According to ML-r²SCAN, the YS/AlN (000-1) interface has an interface energy of 1.29 J/m².